Machine-learning estimates for possibly hypothetical materials:

ML-r²SCAN gives Ce₂Ni₃N₆ (No. 201) a mean imaginary dielectric constant ε₂ due to interband transitions at wavelengths of 800 to 2500 nm of 27.

ML-r2SCAN+rVV10 shifted to the HSE06 gap predicts that CaC₂Se₂O₆F₆ (No. 148) has an Abbe number of 48.

ML-r²SCAN gives Ta₂BeV₂Ru₄ (No. 123) a solar-weighted absorptance of an optically thick sample of 41 %.

ML-r²SCAN predicts that LaSeS (No. 2) (evaluated at temperature T = 300 K) has a phonon thermal diffusivity of 1.5 mm²/s.